Predictions of a model fitted to DFT for possibly hypothetical materials.

Mg14ZrMn in Amm2 | ML-r²SCAN | shear modulus of elasticity: 24.1 GPa
MgHgVBi₂O₈F₂ in P-1 | ML-r2SCAN+U | shear modulus of elasticity: 29.1 GPa
In₈MnZr₄Sb₆Te₁₀ in P3m1 | ML-r2SCAN+rVV10 | shear modulus of elasticity: 20.4 GPa
PrKTe₄ in P4/nbm | ML-r²SCAN | shear modulus of elasticity: 16.8 GPa
Al₂CaSi₂ in P-3m1 | ML-r²SCAN | shear modulus of elasticity: 47.0 GPa
BiSc₃As₂ in P-3m1 | ML-r²SCAN | shear modulus of elasticity: 48.2 GPa
Fe₂Li₄BaP₂N₂ in P2₁/c | ML-r²SCAN | shear modulus of elasticity: 43.7 GPa
Sr3TiVMoS9 in Fdd2 | ML-r²SCAN | shear modulus of elasticity: 24.8 GPa